Formula & Space group & System & Functional & Remark & Trap level Et − Ev (1+/0) [eV] \\
\hline
Cu5TaO6 & C2/c & O vacancy & ML-DD-RSH-CAM & further charges may be stable & 1.42 \\
InLaAs2 & I-42d & interstitial La & ML-hybrid DFT (HSE06) & further charges may be stable & 0.94 \\
K2DyAsP7 & P21/m & Ni substituting for Dy & ML-r2SCAN+rVV10 with HSE06 band edges & further charges may be stable; 4f levels left out & 0.23 \\
Rb5KH6 & C2/m & K self-interstitial & ML-r2SCAN with HSE06 band edges & further charges may be stable & 3.78 \\
ordered Te0.5Se1.5Hg & Imm2 & Ni substituting for Te & ML-r2SCAN+rVV10 with HSE06 band edges & further charges may be stable & 0.26 \\
Zn3N2 & Ia-3 & N vacancy & ML-DD-RSH-CAM & further charges may be stable & 1.06 \\
InAs & P63mc & O substituting for As & ML-hybrid DFT (HSE06) & further charges may be stable & 0.46 \\
Be3CoPW3O16 & C2/c & O vacancy & ML-DD-RSH-CAM & further charges may be stable & 4.61 \\
ScSiSe3 & R-3 & Cl substituting for Se & ML-DD-RSH-CAM & further charges may be stable & 2.14 \\
BaCaSi & Pnma & interstitial Ca & ML-r2SCAN with HSE06 band edges & further charges may be stable & 0.62 \\
BaNa4Fe2Ge3O12 & P21/c & Co substituting for Fe & ML-hybrid DFT (HSE06) & further charges may be stable & 0.93 \\
LiBaAs & P-6m2 & Zn substituting for Li & ML-DD-RSH-CAM & further charges may be stable & 1.18 \\
BiB3O6 & P21/c & S substituting for Bi & ML-hybrid DFT (HSE06) & further charges may be stable & 1.89 \\
Ba2BiHO3 & P4/nmm & H vacancy & ML-r2SCAN with HSE06 band edges & further charges may be stable & 1.11 \\
Sr2TiSnO6 & Fm-3m & O vacancy & ML-r2SCAN with HSE06 band edges & further charges may be stable & 3.00 \\
BaLa2PtO5 & P4/mbm & N on O's site & ML-DD-RSH-CAM & further charges may be stable & 1.55 \\
RbPt2S3 & R-3m & As substituting for S & ML-hybrid DFT (HSE06) & further charges may be stable & 0.51 \\
HfV2O7 & Pa-3 & F substituting for O & ML-hybrid DFT (HSE06) & further charges may be stable & 3.02 \\
Mg2TaO4 & C2221 & O vacancy & ML-r2SCAN with HSE06 band edges & further charges may be stable & 0.78 \\
TeSe5 & C2 & Ag substituting for Se & ML-hybrid DFT (HSE06) & further charges may be stable & 0.22 \\
Sr2CoTaO6 & Fm-3m & H in an interstitial position & ML-r2SCAN with HSE06 band edges & further charges may be stable & 2.95 \\
ordered CdSe0.5S0.5 & P3m1 & Ca substituting for Cd & ML-r2SCAN+rVV10 with HSE06 band edges & further charges may be stable & 0.01 \\
Rb2RuCl6 & Fm-3m & Rb self-interstitial & ML-r2SCAN+rVV10 with HSE06 band edges & further charges may be stable & 1.62 \\
Ag2CdGeS4 & I-42m & Ge vacancy & ML-r2SCAN+rVV10 with HSE06 band edges & further charges may be stable & 0.84 \\
Sn(NbO3)4 & P-1 & H in an interstitial position & ML-r2SCAN+rVV10 with HSE06 band edges & further charges may be stable & 3.71 \\
Ga3O4 & Pnnm & Cl on O's site & ML-hybrid DFT (HSE06) & further charges may be stable & 3.23 \\
Ag2MgSnS4 & I-4 & Co substituting for Mg & ML-hybrid DFT (HSE06) & further charges may be stable & 0.01 \\
ordered InAs0.5P0.5 & P-4m2 & Te substituting for P & ML-r2SCAN+rVV10 with HSE06 band edges & further charges may be stable & 0.88 \\
MgB9N & R-3m & S substituting for N & ML-hybrid DFT (HSE06) & further charges may be stable & 2.38 \\
LiSn2IBr4 & C2/m & interstitial I & ML-r2SCAN+rVV10 with HSE06 band edges & further charges may be stable & 1.26 \\
Y2SrAs4 & Fdd2 & As vacancy & ML-r2SCAN+rVV10 with HSE06 band edges & further charges may be stable & 0.73 \\
Zn2Ti3O8 & P4332 & Gd on Zn's site & ML-r2SCAN with HSE06 band edges & further charges may be stable; 4f levels left out & 4.19 \\